formula & method & remark & result \\
\hline
Cr(110) bonded to Sc$_2$Si$_2$O$_7$(110) & ML-r2SCAN+rVV10 & this method failed a lab check & separation work 1.52 J/m² \\
ML SnSe supported on Pd(110) & ML-r2SCAN+rVV10 with HSE06 band edges & this method failed a lab check & barrier height Φ$_{Bn}$ 0.75 eV \\